All results below come from a machine-learned surrogate that estimates what the named method would give; none is a calculation or measurement. Some random noise has been added.

Note on one hydrogen atom in an interstitial position at the Ge (001) face beneath a layer of Rh (remark: an idealized interface): bulk-to-interface transfer energy (dopant energy at the best interface site minus that in the semiconductor) with surrogate r2SCAN is -1.40 eV.
Surrogate r2SCAN segregation energy (energy change on moving the dopant from inside the semiconductor to its most stable interface site) for the sodium interstitial where Au (fcc) meets Si (110) (remark: an idealized interface): -2.2 eV.
The surrogate r2SCAN interface segregation energy (referenced to the dopant inside the semiconductor, negative if the best interface site attracts it) for interstitial titanium where Lu meets Si (001) (remark: an idealized interface) is about -1.9 eV.
Modelling an interface between Mo₃Si (A15) and Si (110) containing the Zn_Si substitutional defect (remark: an idealized interface) with surrogate r2SCAN, one finds that the segregation energy (negative when the best interface site is more stable than a site inside the semiconductor) is -1.4 eV.
Surrogate r2SCAN puts the best-site segregation energy (interface minus semiconductor interior) for the Cr_i defect at the interface that Si (110) forms with Ti₂Pd (remark: an idealized interface) at -2.2 eV.
The short answer is that the surrogate r2SCAN segregation energy per dopant atom for the CoSi₂/Ge (110) interface with carbon occupying one Ge site (remark: an idealized interface) is -0.2 eV.
Applied to the tungsten interstitial placed at the a-SnO₂-on-Si (001) interface (remark: an idealized interface; a learned potential made the glass), surrogate r2SCAN gives the dopant segregation energy (positive if the dopant prefers the semiconductor interior to every interface site) as 0.0 eV.
